Surrogate-model predictions

estimated r2SCAN gives the Au interstitial [-1] in Ge (diamond-cubic) a long-range migration barrier of 0.58 eV.

ML-estimated HSE06 gives a vacant Si site next to Sr on the Si sublattice in beta-Si3N4 [P63/m] a binding energy (positive if they attract) (Sr_Si(-2) + v_Si(-2) → Sr_Si–v_Si(-4)) of 0.14 eV.

ML-estimated r2SCAN gives vacancy-mediated Li diffusion in Ag [Fm-3m] (fcc, on Ag's site, paired with a vacancy of Ag) a migration barrier of 0.46 eV.

ML-predicted HSE06 predicts that the V_S-Ni_i pair in 2H-WS2 [P63/mmc] has a binding energy of the complex formed via v_S(0) + Ni_i(0) → v_S–Ni_i(0) of 1.14 eV.

ML-predicted HSE06 gives the Na_Mo-V_Mo complex in bulk 2H-MoS2 (remark: shallow levels aren't counted) a distance of the -1/-2 level below the conduction band of 0.72 eV.

ML-predicted HSE06 predicts that a nearest-neighbor pair of a vacancy on the O site and La replacing a Mg atom in MgO [Fm-3m] has a neutral complex dissociation energy of 0.81 eV.

surrogate HSE06 predicts that the Re_Al-Fe_i complex in rhombohedral LaAlO3 has a binding energy (positive if they attract) (Re_Al(+2) + Fe_i(+1) → Re_Al–Fe_i(+3)) of -0.01 eV.

estimated r2SCAN predicts that C on the O site paired with a O vacancy in the 0 charge state in bixbyite Sc2O3 has a migration energy of 2.05 eV.

ML-estimated HSE06 predicts that Ta at a Zr site next to W substituting for Zr in monoclinic ZrO2 [P21/c] (remark: shallow levels aren't counted) has a transition level above valence band (-1/-2) of 5.21 eV.

ML-estimated r2SCAN gives interstitially diffusing Cr, q = 0 in Hf0.5Zr0.5O2 in hafnia's polar orthorhombic form, with Hf and Zr in alternate (001) planes a rate-limiting migration barrier of 1.7 eV.

ML-HSE06 gives a nearest-neighbor pair of a K interstitial and P at a Si site in quartz (SiO2) [P3221] a defect-pair binding energy for P_Si(+1) + K_i(+1) → P_Si–K_i(+2) of -1.16 eV.

ML-HSE06 predicts that a complex of the K-on-Cu substitution and one C atom in an interstitial position at nearest-neighbour separation in Cu2O [Pn-3m] has a binding energy, neutral complex from neutral partners of 0.43 eV.

ML-estimated r2SCAN gives interstitial Ca diffusion in ZrSiO4 [I41/amd] (zircon-type, charge +2) an energy barrier for diffusion (excluding formation) of 0.22 eV.

surrogate r2SCAN predicts that Au on interstitial sites [+1] in WSe2 [P63/mmc] (bulk 2H) has a kinetic barrier to long-range diffusion of 0.86 eV.

ML-estimated r2SCAN gives Pd_i^+1 in YF3 (orthorhombic) a kinetic barrier to long-range diffusion of 1.32 eV.

ML-predicted HSE06 predicts that Be on C's site next to Be on C's site in C [Fd-3m] has a binding energy with pair and constituents neutral of 4.23 eV.

ML-HSE06 predicts that interstitial K beside Sb in place of one Si atom in Si-I (remark: shallow levels aren't counted) has a +2/0 thermodynamic level (from VBM) of 1.03 eV.

ML-HSE06 predicts that the 1NN complex of the Sr_Al substitutional defect with a single Ge atom replacing Al in wurtzite AlN has a binding energy (positive if they attract) (Ge_Al(-1) + Sr_Al(-1) → Ge_Al–Sr_Al(-2)) of -0.07 eV.

estimated HSE06 gives the C_O-Na_i complex in β-Ga2O3 (remark: shallow levels aren't counted) a transition level for +1/-1 relative to the VBM of 3.32 eV.

ML-predicted HSE06 gives the nearest-neighbour pair of a single P atom replacing N and Mg substituting for B in bulk hexagonal BN (remark: shallow levels aren't counted) a +3/+1 level, VBM-referenced of 0.97 eV.

surrogate HSE06 predicts that Si substituting for Sn beside substitutional P on the O sublattice in rutile SnO2 (remark: shallow levels aren't counted) has a ε(+3/+1) above the valence band maximum of 1.88 eV.

ML-HSE06 predicts that a nearest-neighbor pair of an extra, interstitial oxygen atom and a lutetium atom occupying a hafnium site in monoclinic HfO2 has a binding energy when E_F lies at the conduction band's bottom of -0.13 eV.

estimated HSE06 gives H at an interstitial site in the first coordination shell of a single Se atom replacing O in bixbyite Y2O3 (remark: shallow levels aren't counted) a location of ε(+1/-1) above the valence band edge of 3.54 eV.

estimated r2SCAN gives Mn migration by the interstitial mechanism in Si2N2O [Cmc21] (orthorhombic, charge +1) a kinetic barrier to long-range diffusion of 0.31 eV.

ML-estimated HSE06 predicts that the Sn_In-W_In complex in In0.5Ga0.5As, with In and Ga in alternate (001) planes (the real alloy is mostly random) has a neutral binding energy of -0.23 eV.

ML-HSE06 predicts that a nearest-neighbor pair of the La vacancy and substitutional Ga on the La sublattice in hexagonal La2O3 (remark: shallow levels aren't counted) has a -3/-5 charge-state transition energy above the VBM of 4.7 eV.

ML-predicted HSE06 predicts that I on the O site next to an O interstitial in crystalline InGaZnO4, with Ga and Zn ordered in rows has a binding energy of the neutral pair of 0.57 eV.

surrogate HSE06 gives the Lu_Zn-Cu_i pair in wurtzite ZnO [P63mc] a binding energy, neutral complex from neutral partners of -0.39 eV.

ML-predicted HSE06 predicts that the V_Ga-Li_i complex in wurtzite GaN has a charge-neutral pair binding energy of 3.62 eV.

estimated r2SCAN gives interstitially diffusing Cr in charge state +2 in SiC [F-43m] (3C) an activation energy for migration of 3.3 eV.

ML-estimated HSE06 gives interstitial S atoms [-2] in LiTaO3 (rhombohedral) a migration enthalpy of 1.19 eV.

ML-predicted HSE06 predicts that the first-neighbour pair formed by the O_F substitutional defect and the Te-on-F substitution in fluorite CaF2 (remark: shallow levels aren't counted) has an energy of the +2/+1 transition above the valence band top of 2.77 eV.